Approximate values from a learned model for possibly hypothetical materials (not simulated directly).

When a-Si₀.₆Sm₀.₄O₁.₈/InP is calculated with ML-r²SCAN with hybrid band edges (remark: a learned potential made the glass; this method failed a lab check; 4f levels left out), the electron barrier is 3.4 eV.